Surrogate-model predictions

Compound, Method, Remark, Result
Pbam Ru5Si3(110) on F-43m AlP(110), surrogate r2SCAN+rVV10, this method failed a lab check: work of separation, work of interfacial separation 3.3 J/m²
MnPt (001)/GaAs (100), surrogate r2SCAN+rVV10, this method failed a lab check: work of separation, work of interfacial separation 2.5 J/m²
Cu2SnTe3 (010)/VN (100), surrogate r2SCAN+rVV10, -, work of interfacial separation 0.6 J/m²
FeNi (101)/CdZnTe2 (100) [zincblende (110)], surrogate r2SCAN+rVV10, this method failed a lab check: work of separation, work of interfacial separation 1.5 J/m²
Tm (0001)/Mg2Ge (110), surrogate r2SCAN+rVV10, this method failed a lab check: work of separation, work of interfacial separation 2.1 J/m²
Pb (111)/Ti5Si3 (0001), surrogate r2SCAN+rVV10, -, work of interfacial separation 2 J/m²
Nb3S4 (10-10)/V3S (100), surrogate r2SCAN+rVV10, -, work of interfacial separation 2.5 J/m²
tetragonal HfO2 (001)/Er2O2Se (01-11), surrogate r2SCAN+rVV10, -, work of interfacial separation 1.1 J/m²
BaF2 (110)/AgGaS2 (101), surrogate r2SCAN+rVV10, -, work of interfacial separation 0.5 J/m²
SnF4 (001)/tetragonal PbTiO3 (100), surrogate r2SCAN+rVV10, -, work of interfacial separation 0.7 J/m²
Nb(110) on Sc-ended ScB2(0001) (aluminium diboride structure), surrogate r2SCAN+rVV10, "this method has passed no lab check, and failed one on pairs that react", work of separation (WoS) 3.3 J/m²
PdCu3 (100)/Nb (100), surrogate r2SCAN+rVV10, -, work of interfacial separation 3.8 J/m²
Re (0001) on a Sr-terminated orthorhombic perovskite-structured SrHfO3 (101) substrate, surrogate r2SCAN+rVV10, this method failed a lab check: a work of adhesion's change between two substrates, work of separation (WoS) 1 J/m²
F-43m InAs(110) on Pnma GeS(100), surrogate r2SCAN+rVV10, -, work of interfacial separation 0.3 J/m²
Fm-3m Cu(110) on Cmcm ZrSi2(021), surrogate r2SCAN+rVV10, -, work of interfacial separation 3 J/m²
Ni2B (110)/HoRh (110), surrogate r2SCAN+rVV10, -, work of interfacial separation 3.6 J/m²
BaZnO2 (10-10)/Ag3AsSe3 (11-20), surrogate r2SCAN+rVV10, -, work of interfacial separation 1 J/m²
TiSb2 (101)/Ta3B2 (110), surrogate r2SCAN+rVV10, -, work of interfacial separation 3.5 J/m²
TaS2 (0001)/ε-GaSe (0001), surrogate r2SCAN+rVV10, this method failed a lab check: work of separation, work of interfacial separation 0.3 J/m²
Fd-3m ZnGa2O4(110) on I4mm Pb2ZrTiO6(100) [perovskite (110)], surrogate r2SCAN+rVV10, -, work of interfacial separation 2.8 J/m²
RuAl (110) on a CrB-structured YSi (111) substrate, surrogate r2SCAN+rVV10, "this method has passed no lab check, and failed one on pairs that react", work of separation (WoS) 3.1 J/m²
BaSnO3 (110)/Cs2TeCl6 (110), surrogate r2SCAN+rVV10, -, work of interfacial separation 0.8 J/m²
Pm-3m LiTl(111) on P63/mmc Zr(0001), surrogate r2SCAN+rVV10, -, work of interfacial separation 2.1 J/m²
AlF3 (01-12)/BaAgSb (10-10), surrogate r2SCAN+rVV10, -, work of interfacial separation 0.4 J/m²